Estimated by a model fitted to DFT

| crystal | method | remark | work of separation [J/m2] |
|---|---|---|---|
| P42/mnm TiO2(100) on Pbam Pb3O4(110) | ML-predicted r2SCAN+rVV10 | - | 0.31 |
| SrAu2O4(112)/MgSe2(110) stack | ML-predicted r2SCAN+rVV10 | - | 1.93 |
| niobium monoxide (110) (niobium monoxide type) covered by copper(001) | ML-predicted r2SCAN+rVV10 | this method has passed no lab check, and failed one on pairs that react | 2.61 |
| V6C5(0001)/Nb5Ge3(110) stack | ML-predicted r2SCAN+rVV10 | - | 5.3 |
| PtIn2(110)/erbium antimonide (100) stack | ML-predicted r2SCAN+rVV10 | - | 1.26 |
| SrSn(010)/Ta3B2(111) stack | ML-predicted r2SCAN+rVV10 | - | 1.68 |
| P4/mmm MnPt(001) on I4/mmm TaNi2(001) | ML-predicted r2SCAN+rVV10 | - | 4.34 |
| molybdenum phosphide (10-11)/Bi2Te2S(0001) stack | ML-predicted r2SCAN+rVV10 | this method failed a lab check: work of separation | 1.05 |
| Nb-terminated niobium diboride (0001) (aluminium diboride type) covered by sodium(110) | ML-predicted r2SCAN+rVV10 | this method has passed no lab check, and failed one on pairs that react | 1.34 |
| tungsten disilicide (110) (molybdenum disilicide type) covered by hafnium(0001) | ML-predicted r2SCAN+rVV10 | this method has passed no lab check, and failed one on pairs that react | 4.53 |
| bismuth diselenide (100)/antimony selenide (100) stack | ML-predicted r2SCAN+rVV10 | - | 0.45 |
| magnesium diboride (10-11)/trinickel phosphide (100) stack | ML-predicted r2SCAN+rVV10 | - | 3 |
| I4/mmm In(110) on R-3c TeO3(01-12) | ML-predicted r2SCAN+rVV10 | this method failed a lab check: work of separation | 3.15 |
| zirconium(10-11)/cubic gallium nitride (110) stack | ML-predicted r2SCAN+rVV10 | this method failed a lab check: work of separation | 3.61 |
| P-3m1 PdTe2(0001) on R-3m Ba2PCl(0001) | ML-predicted r2SCAN+rVV10 | this method failed a lab check: work of separation | 0.26 |
| Pnma ZrPtGe(101) on Pm-3m BaMoO3(100) | ML-predicted r2SCAN+rVV10 | - | 2.2 |
| hafnium digermanide (010)/potassium triselenide (110) stack | ML-predicted r2SCAN+rVV10 | this method failed a lab check: work of separation | 0.75 |
| platinum(110)/VRh3(100) stack | ML-predicted r2SCAN+rVV10 | - | 5.65 |
| cubic niobium nitride (100)/trititanium aluminide (10-10) stack | ML-predicted r2SCAN+rVV10 | - | 3.44 |
| calcium(110)/iridium oxide (110) stack | ML-predicted r2SCAN+rVV10 | - | 4.52 |
| yttrium dihydride (110)/zinc silicon nitride (010) stack | ML-predicted r2SCAN+rVV10 | this method failed a lab check: work of separation | 1.75 |
| tetragonal yttrium disilicide (001)/silver chloride (100) stack | ML-predicted r2SCAN+rVV10 | this method failed a lab check: work of separation | 1.15 |
| bismuth oxytelluride (101)/Bi4O7(100) stack | ML-predicted r2SCAN+rVV10 | - | 0.98 |
| β-W(111)/YbPd(110) stack | ML-predicted r2SCAN+rVV10 | - | 3.22 |